About these data: all values are estimated by a machine-learned model of the named method and are neither calculated nor measured. Some random noise has been added.

If you need the pair stabilization energy (energy saved by combining two neutral defects into a neutral complex) for one Na atom in an interstitial position and one Ag atom in an interstitial position side by side in wurtzite BeO, ML-predicted HSE06 gives 2.5 eV.
The segregation energy obtained with ML-predicted r2SCAN for one Sb atom in place of a host Ge atom where LaPt5 meets Ge(111) (remark: an idealized interface) is -1.1 eV.
Entry for a vacancy on the Sn sublattice with the Mo-on-Sn substitution as its nearest neighbour in litharge-type SnO: ML-predicted HSE06 pair stabilization energy (energy saved by combining two neutral defects into a neutral complex) = about 1.2 eV.
The value we adopt for the ML-predicted r2SCAN solute segregation energy (energy with the dopant at its preferred interface site less that with it in the semiconductor) of ZrRh3 on Si(001) with In substituting for Si at the interface (remark: an idealized interface) is -1.4 eV.
For the defect-defect binding energy for Cl substituting for C next to one Ru atom in an interstitial position in diamond (remark: all defects neutral), the ML-predicted HSE06 value is about 3.26 eV.
Here the relaxed film-substrate work of separation for the interface between In(101) and TiSi-ended Ti5Si3(0001) (Mn5Si3 structure) containing O at a coverage of 1.25 ML (remark: this method has passed no lab check, and failed one on pairs that react) is given by ML-predicted r2SCAN+rVV10 as 0.7 J/m².
Property: interfacial dopant segregation energy; system: Al at a site normally held by Si where Pd5B2 meets Si(001) (remark: an idealized interface); ML-predicted r2SCAN value: -1.5 eV.
For the Cl-on-Si substitution and C occupying one Si site side by side in Si (remark: all defects neutral), the ML-predicted HSE06 pairwise binding energy is 0.9 eV.
Property: bulk-to-interface transfer energy (dopant energy at the best interface site minus that in the semiconductor); system: the HfSi2/Ge(001) heterointerface hosting one Co atom in an interstitial position (remark: an idealized interface); ML-predicted r2SCAN value: -2.8 eV.
For an interstitial W atom at the buried interface of Gd (hcp)-covered Si(001) (remark: an idealized interface), we find the ML-predicted r2SCAN solute segregation energy (energy with the dopant at its preferred interface site less that with it in the semiconductor) to be -3.30 eV.
The ML-predicted HSE06 prediction for the defect binding energy (pair and separate parts all uncharged, positive means bound) of Si containing a single Co interstitial and substitutional Se as nearest neighbours is 0.7 eV.
With exchange and correlation described by ML-predicted r2SCAN, the impurity-modified work of separation for a film of Sn(100) on FeB-type TiSi(210) with O at 0.88 monolayer coverage at the interface (remark: not checked against measurements) is 0.4 J/m2.
Result for the Co_i defect at the interface of YH2 on Si(001) (remark: an idealized interface), ML-predicted r2SCAN level, dopant segregation energy (best interface site relative to the semiconductor interior, negative if the interface is preferred): -1.5 eV.
For reference, the ML-predicted r2SCAN relaxed separation work for the Ag(111)/Si-ended A15-type V3Si(111) boundary decorated with 1.8 atoms of O per square nanometre (remark: not checked against measurements) is 1.52 J/m².
For reference, the ML-predicted r2SCAN work of adhesion (energy per area to part the interface into relaxed surfaces, leaving the impurity where the energy is lower) for an overlayer of W(110) on SiO2(0001) (quartz structure) with a sheet density of 9.7e14 S atoms per cm² at the buried interface (remark: not checked against measurements) is about 0.16 J/m2.
Result for Cd(0001) on Al2O3(100) (β-gallia structure) with 8.2 Cr atoms per square nanometre between them (remark: this method failed a lab check: a work of adhesion's change between two substrates), ML-predicted r2SCAN+rVV10 level, relaxed interfacial work of separation: about 0.59 J/m².
